Approximate values from a learned model for known or invented materials (not simulated directly):

[ML-r2SCAN with hybrid band edges] amorphous P₀.₈Sc₀.₂O₂.₃/1L WS₂ gate stack (remark: a learned potential made the glass; this method failed a lab check): conduction-edge offset (P₀.₈Sc₀.₂O₂.₃ relative to WS₂) = 2.59 eV
[ML-r2SCAN meta-GGA] Fe3Co3Os2 (Pmmm), neutral Co vacancy, Co-rich: formation enthalpy = 1.82 eV
[ML-r2SCAN with hybrid band edges] amorphous Al₀.₆Si₀.₄O₁.₇/SiGe gate stack (remark: a learned potential made the glass; this method failed a lab check): conduction-edge offset (Al₀.₆Si₀.₄O₁.₇ relative to SiGe) = 2.72 eV
[ML-r2SCAN with HSE06 band edges] MgAg on AlGaN2(0001) (remark: this method failed a lab check): n-type Schottky barrier height = 1.82 eV